Neural-network predictions for known or invented materials:

Formula; Method; Remark; Predicted band gap energy by the Tauc method [eV]
amorphous Si62K38 oxide; ML-r²SCAN with HSE06's shift; "a learned potential made the glass; this method failed a lab check"; 5.86
melt-quenched amorphous As29Sb27S44 (at.%); ML-r²SCAN with HSE06's shift; "a learned potential made the glass; this method failed a lab check"; 1.38
melt-quenched amorphous SiO2–HfO2 (85 mol% SiO2, 15 mol% HfO2); ML-r²SCAN with HSE06's shift; "a learned potential made the glass; this method failed a lab check"; 6.54
melt-quenched amorphous Ta2O5–Al2O3–SiO2 (83.7 mol% Ta2O5, 8.7 mol% Al2O3, 7.7 mol% SiO2); ML-r²SCAN with HSE06's shift; "a learned potential made the glass; this method failed a lab check"; 4.73
amorphous Hf55Lu22La13Si10 oxide; ML-r²SCAN with HSE06's shift; "a learned potential made the glass; this method failed a lab check"; 5.60
melt-quenched amorphous ZrO2–Y2O3–Nb2O5 (60.1 mol% ZrO2, 25.9 mol% Y2O3, 14 mol% Nb2O5); ML-r²SCAN with HSE06's shift; "a learned potential made the glass; this method failed a lab check"; 4.55
melt-quenched amorphous Ge26As52Sb7Se15 (at.%); ML-r²SCAN with HSE06's shift; "a learned potential made the glass; this method failed a lab check"; 0.62
melt-quenched amorphous Ge32As42Te20Se6 (at.%); ML-r²SCAN with HSE06's shift; "a learned potential made the glass; this method failed a lab check"; 0.55
melt-quenched amorphous Ta2O5–TiO2 (41.8 mol% Ta2O5, 58.2 mol% TiO2); ML-r²SCAN with HSE06's shift; "a learned potential made the glass; this method failed a lab check"; 4.28
melt-quenched amorphous Ta2O5–TiO2–ZnO (40.8 mol% Ta2O5, 38 mol% TiO2, 21.1 mol% ZnO); ML-r²SCAN with HSE06's shift; "a learned potential made the glass; this method failed a lab check"; 4.36
amorphous Si50Al28P17Ba5 oxide; ML-r²SCAN with HSE06's shift; "a learned potential made the glass; this method failed a lab check"; 7.02
melt-quenched amorphous TiO2–La2O3–HfO2 (66.3 mol% TiO2, 12.4 mol% La2O3, 21.3 mol% HfO2); ML-r²SCAN with HSE06's shift; "a learned potential made the glass; this method failed a lab check"; 4.28
amorphous Mg68N32 oxynitride with 50% N; ML-r²SCAN with HSE06's shift; "a learned potential made the glass; this method failed a lab check"; 3.76
amorphous Sb35Ge21S35Se9; ML-r²SCAN with HSE06's shift; "a learned potential made the glass; this method failed a lab check"; 0.75
melt-quenched amorphous Mg7Ge49Te13Se31 (at.%); ML-r²SCAN with HSE06's shift; "a learned potential made the glass; this method failed a lab check"; 0.66
melt-quenched amorphous Nb2O5–TeO2–GeO2 (27.4 mol% Nb2O5, 36.9 mol% TeO2, 35.7 mol% GeO2); ML-r²SCAN with HSE06's shift; "a learned potential made the glass; this method failed a lab check"; 3.97
melt-quenched amorphous SiO2–B2O3–ZrO2–P2O5 (67.1 mol% SiO2, 15.3 mol% B2O3, 15.3 mol% ZrO2, 2.4 mol% P2O5); ML-r²SCAN with HSE06's shift; "a learned potential made the glass; this method failed a lab check"; 6.17
melt-quenched amorphous SiO2–Al2O3–CaO (89.2 mol% SiO2, 7.5 mol% Al2O3, 3.2 mol% CaO); ML-r²SCAN with HSE06's shift; "a learned potential made the glass; this method failed a lab check"; 7.20
amorphous As18Ge11Sb10Te61; ML-r²SCAN with HSE06's shift; "a learned potential made the glass; this method failed a lab check"; 0.64
a-Hf0.46Sr0.41Al0.13O0.654N0.58; ML-r²SCAN with HSE06's shift; "a learned potential made the glass; this method failed a lab check"; 3.31
melt-quenched amorphous HfO2–ZnO–Al2O3 (57 mol% HfO2, 35.5 mol% ZnO, 7.5 mol% Al2O3); ML-r²SCAN with HSE06's shift; "a learned potential made the glass; this method failed a lab check"; 4.91
melt-quenched amorphous Si0.57Al0.31In0.12O1.09N0.47; ML-r²SCAN with HSE06's shift; "a learned potential made the glass; this method failed a lab check"; 4.31
amorphous Si73Sn27 oxide; ML-r²SCAN with HSE06's shift; "a learned potential made the glass; this method failed a lab check"; 4.41
melt-quenched amorphous Al2O3–ZnO–GeO2 (39.9 mol% Al2O3, 37.8 mol% ZnO, 22.4 mol% GeO2); ML-r²SCAN with HSE06's shift; "a learned potential made the glass; this method failed a lab check"; 4.13
melt-quenched amorphous Hf0.76Ti0.19B0.05O1.18N0.53; ML-r²SCAN with HSE06's shift; "a learned potential made the glass; this method failed a lab check"; 3.32
melt-quenched amorphous ZrO2–HfO2–TiO2 (55 mol% ZrO2, 24 mol% HfO2, 21 mol% TiO2); ML-r²SCAN with HSE06's shift; "a learned potential made the glass; this method failed a lab check"; 4.40
melt-quenched amorphous Ga15Ge14Te28Se43 (at.%); ML-r²SCAN with HSE06's shift; "a learned potential made the glass; this method failed a lab check"; 0.97
melt-quenched amorphous Al2O3–GeO2 (46 mol% Al2O3, 54 mol% GeO2); ML-r²SCAN with HSE06's shift; "a learned potential made the glass; this method failed a lab check"; 4.62
melt-quenched amorphous Si0.51Al0.42Y0.07O0.79N0.64; ML-r²SCAN with HSE06's shift; "a learned potential made the glass; this method failed a lab check"; 4.93
amorphous Si89P6Li5 oxide; ML-r²SCAN with HSE06's shift; "a learned potential made the glass; this method failed a lab check"; 7.81
melt-quenched amorphous Zn5Ge20Sb21Te54 (at.%); ML-r²SCAN with HSE06's shift; "a learned potential made the glass; this method failed a lab check"; 0.59
melt-quenched amorphous SiO2–Nb2O5–Li2O (75 mol% SiO2, 17.5 mol% Nb2O5, 7.5 mol% Li2O); ML-r²SCAN with HSE06's shift; "a learned potential made the glass; this method failed a lab check"; 4.73